Surrogate-model predictions

According to ML-r2SCAN+rVV10, P63/mmc Ru(10-10) on I41/a SrWO4(101) (remark: this method failed a lab check: work of separation) has a work of separation W_sep of 0.88 J/m^2.
At the ML-r2SCAN+rVV10 level, orthorhombic CuTe (001) covered by α-Al (110) shows a work of separation W_sep of 0.52 J/m^2.
At the ML-r2SCAN+rVV10 level, orthorhombic YSi (010) covered by tetragonal Cr5B3 (112) shows a work of separation W_sep of 3 J/m^2.
At the ML-r2SCAN+rVV10 level, SnSe (100) (Pnma) covered by orthorhombic CrB (010) (remark: this method failed a lab check: work of separation) shows a work of separation W_sep of 2.05 J/m^2.
According to ML-r2SCAN+rVV10, D022 NbGa3 (101) covered by L21 Co2MnSn (110) has a work of separation W_sep of 3.1 J/m^2.
At the ML-r2SCAN+rVV10 level, Fm-3m HfO2(111) on Fm-3m MgS(100) shows a work of separation W_sep of 0.56 J/m^2.
At the ML-r2SCAN+rVV10 level, monoclinic ZrTe3 (001) covered by tetragonal CuAl2 (211) shows a work of separation W_sep of 0.85 J/m^2.
At the ML-r2SCAN+rVV10 level, cubic MgAg (110) covered by trigonal Ta2C (01-11) shows a work of separation W_sep of 2.39 J/m^2.
According to ML-r2SCAN+rVV10, cubic BN (100) covered by tetragonal AlInAs2 (001) [zincblende (100)] has a work of separation W_sep of 1.35 J/m^2.
According to ML-r2SCAN+rVV10, pyrochlore Lu2Sn2O7 (110) covered by tetragonal NbAs (001) (remark: this method failed a lab check: work of separation) has a work of separation W_sep of 2.12 J/m^2.
At the ML-r2SCAN+rVV10 level, a film of Al (111) on Nb2O5 (111) (B-type pentoxide structure) (remark: this method failed a lab check: a work of adhesion's change between two substrates) shows a work of separation W_sep of 1.1 J/m^2.
According to ML-r2SCAN+rVV10, hexagonal WB2 (10-12) covered by cubic TaN (100) has a work of separation W_sep of 3.74 J/m^2.
According to ML-r2SCAN+rVV10, monoclinic Nb2Se (001) covered by L12 NbIr3 (100) has a work of separation W_sep of 2.78 J/m^2.
At the ML-r2SCAN+rVV10 level, rhombohedral RbNdSe2 (10-14) covered by 413 MAX phase AlTi4N3 (0001) (remark: this method failed a lab check: work of separation) shows a work of separation W_sep of 1.56 J/m^2.
According to ML-r2SCAN+rVV10, orthorhombic YF3 (010) covered by orthorhombic MoO3 (100) has a work of separation W_sep of 0.22 J/m^2.
At the ML-r2SCAN+rVV10 level, cubic TaN (100) covered by monoclinic Co2Al9 (101) shows a work of separation W_sep of 2.44 J/m^2.
At the ML-r2SCAN+rVV10 level, a film of Rh (111) on C (0001) (graphite structure) (remark: this method failed its lab check) shows a work of separation W_sep of 0.83 J/m^2.
According to ML-r2SCAN+rVV10, Fm-3m ThP(100) on I-42d CdSiAs2(110) (remark: this method failed a lab check: work of separation) has a work of separation W_sep of 1.19 J/m^2.
At the ML-r2SCAN+rVV10 level, cubic Nb3Pt (110) covered by hexagonal WC (10-10) shows a work of separation W_sep of 5.51 J/m^2.
At the ML-r2SCAN+rVV10 level, zinc-blende BeTe (110) covered by monoclinic TaSe3 (10-2) (remark: this method failed a lab check: work of separation) shows a work of separation W_sep of 0.18 J/m^2.
At the ML-r2SCAN+rVV10 level, trigonal SrMg2Sb2 (0001) covered by tetragonal LaOF (101) shows a work of separation W_sep of 0.95 J/m^2.
According to ML-r2SCAN+rVV10, monoclinic Pt5Se4 (001) covered by cubic ZrN (100) has a work of separation W_sep of 2.04 J/m^2.
At the ML-r2SCAN+rVV10 level, cubic KZnF3 (110) covered by tetragonal CuInS2 (101) shows a work of separation W_sep of 0.86 J/m^2.
At the ML-r2SCAN+rVV10 level, orthorhombic SrHfO3 (101) covered by α-W (100) (remark: this method failed a lab check: work of separation) shows a work of separation W_sep of 2.15 J/m^2.
At the ML-r2SCAN+rVV10 level, GaSe (0001) (P63/mmc) covered by rhombohedral YI3 (0001) shows a work of separation W_sep of 0.19 J/m^2.
According to ML-r2SCAN+rVV10, Pm-3m Ti3InN(100) on P4/nmm SnO(001) (remark: this method failed a lab check: work of separation) has a work of separation W_sep of 0.95 J/m^2.
At the ML-r2SCAN+rVV10 level, a film of Pt3Sn (111) on Ga-terminated Ti2GaC (0001) (211 MAX structure) (remark: this method has passed no lab check, and failed one on pairs that react) shows a work of separation W_sep of 3.24 J/m^2.
At the ML-r2SCAN+rVV10 level, fluorite-type HgF2 (110) covered by orthorhombic KNbO3 (100) shows a work of separation W_sep of 0.75 J/m^2.
At the ML-r2SCAN+rVV10 level, Pm-3m NbRh3(111) on Pnma YFeO3(110) (remark: this method failed a lab check: work of separation) shows a work of separation W_sep of 2.46 J/m^2.
According to ML-r2SCAN+rVV10, rhombohedral InGaZnO4 (11-20) covered by hexagonal SrCuAs (0001) has a work of separation W_sep of 1.19 J/m^2.
According to ML-r2SCAN+rVV10, bcc K (110) covered by tetragonal Nb3Si (100) has a work of separation W_sep of 0.91 J/m^2.
According to ML-r2SCAN+rVV10, P6/mmm SrPd5(0001) on I-42d AgGaTe2(110) (remark: this method failed a lab check: work of separation) has a work of separation W_sep of 1.98 J/m^2.